Machine-learning estimates, not calculations

| formula | space group | case | theory | result |
|---|---|---|---|---|
| monoclinic HfO2 | - | H interstitial and Mn occupying one Hf site on neighbouring sites | estimated HSE06 | stabilization energy of the pair in Mn_Hf(-3) + H_i(-1) → Mn_Hf–H_i(-4) -0.45 eV |
| c-Si | - | complex of a Na atom at an interstitial site and interstitial Na | estimated HSE06 | energy lowering upon pairing, Na_i(+1) + Na_i(+1) → Na_i–Na_i(+2) -0.36 eV |
| ZrO2 | P21/c | Fe migration by the interstitial mechanism, monoclinic, charge +2 | ML-r2SCAN | rate-limiting migration barrier 3.22 eV |